Output of a DFT surrogate (not calculations).

ML-r²SCAN+rVV10 run on K₂Li₂ReRu₂Cl₁₅ (P1, no. 1) finished: electron effective mass = 17.6 electron masses
ML-HSE06 + spin-orbit coupling run on ZnTe₀.₂₅Se₀.₇₅/In₀.₂₅Al₀.₆₈₇₅Ga₀.₀₆₂₅P heterostructure, coherently strained to (001)-oriented GaAs (remark: this method failed a lab check) finished: electron barrier from the first layer into the second = -0.14 eV
ML-r²SCAN+rVV10 run on Ti₂TaMo₂ (I4/mmm, no. 139), (213)-oriented surface finished: work function = 3.87 eV
ML-r²SCAN+rVV10 run on glassy S₀.₆₈Sb₀.₁₇Te₀.₁₅ (remark: a learned potential made the glass) finished: density = 3.63 g/cm³
ML-r2SCAN run on CdGeP₂ (cadmium germanium diphosphide) (P4̄n2, no. 118) finished: mean lattice thermal conductivity with one isotope of each element at 300 K by the Boltzmann equation in r2SCAN = 15.1 W/(m K)
ML-r²SCAN+U run on SrFeRhO₅ (P1̄, no. 2) (remark: without LO-TO splitting) finished: highest zone-center phonon = 717 cm⁻¹
ML-r2SCAN run on Y2RuNi (P4/mmm) finished: plasma frequency = 4.43 eV
ML-r2SCAN run on amorphous HfSiO₄–IrSr interface (remark: a learned potential made the glass; this method failed a lab check) finished: effective work function = 3.69 eV
ML-r²SCAN+rVV10 with HSE06 band edges run on GeCd3Te4 (I-42m), Li on Cd's site (remark: further charges may be stable) finished: transition level above valence band (0/-1) = 0.06 eV
ML-HSE06 run on TlNbS3 (Pnma) finished: electronic permittivity = 10.0
ML-r²SCAN+rVV10 run on tetragonal YSi₂ (001)/orthorhombic InGaN₂ (010) [wurtzite (10-10)] junction (remark: this method failed a lab check) finished: work of separation = 2.38 J/m²
ML-r2SCAN run on CsYb(SO₄)₂ (P2/c, no. 13) finished: formation energy = -2.17 eV per atom
ML-r²SCAN+rVV10 with HSE06 band edges run on inverse perovskite Sr₃GeO (Pnma, no. 62), oxygen vacancy, in the growth limit that most favours this defect (remark: further charges may be stable) finished: formation energy with Fermi level in mid gap = 0.83 eV
ML-r2SCAN run on amorphous HfO₂–largely disordered IrMg interface (remark: a learned potential made the glass; this method failed a lab check) finished: effective work function = 4.00 eV
an ML model of a dielectric-dependent hybrid + spin-orbit coupling run on β-AlGaO₃/β-Al₀.₂₅In₀.₂₅Ga₁.₅O₃ heterostructure, coherently strained to (010)-oriented β-Al₀.₂₅Ga₁.₇₅O₃ (remark: this method failed a lab check) finished: electron barrier from the first layer into the second = -1.13 eV
ML-r2SCAN run on Hf₅Ni (Cmmm, no. 65), (010)-oriented surface finished: work function = 3.98 eV